ML estimates for possibly hypothetical materials (not first-principles results):

When the niobium molybdenum aluminum carbide Nb2Mo2AlC3 (space group P63/mmc) is calculated with ML-r2SCAN meta-GGA, the bulk modulus (K) is 241 GPa.

We ran ML-r2SCAN meta-GGA on Mg4RuAg3 intermetallic (space group P4/mmm) and found that its ratio of bulk to shear moduli (K/G) is 2.0.

We ran ML-HSE06 hybrid DFT on MnHAsO4 (space group R-3) and found that its index of refraction (n) is 1.7.

When amorphous TiO2-GeO2 (molar ratio 60:40) is calculated with ML-r2SCAN+rVV10 (remark: a learned potential made the glass), the bond length averaged over all bonds is 1.86 Å.

When RbTl(CN)4 (space group I41/a) is calculated with ML-r2SCAN meta-GGA, the effective mass of holes in the a–b plane is 13 m0.

We ran ML-HSE06 hybrid DFT on Pb2YbSbO6 (space group C2/c) and found that its reflectivity below the band gap is 0.14.

When Y8ZrTe4As4Au2 (space group P4mm) is calculated with ML-r2SCAN+rVV10, the density of states at the Fermi level with spin-orbit coupling is 0.37 per eV per atom.

When Nb2HfSn intermetallic (space group Fm-3m) is calculated with ML-r2SCAN meta-GGA, the phonon free energy Fph(298 K) is -32 meV/atom.

We ran ML-r2SCAN meta-GGA on Na3Li3Ge2B2O10 (space group P1) and found that its max. longitudinal piezo coefficient d is 6 pC/N.

We ran ML-r2SCAN+rVV10 on K2Te2S3 (space group C2/c) and found that its phonon free energy Fph(200 K) is -6 meV/atom.

We ran ML-r2SCAN+U and HSE06 on GdZnS3 (space group P-1) and found that its ν of the strongest IR band is 209 cm^-1.

We ran ML-r2SCAN meta-GGA on Ti14FeCuNi13Ir35 (space group P3) and found that its root-mean-square Fermi velocity is 2.3 ×10⁵ m/s.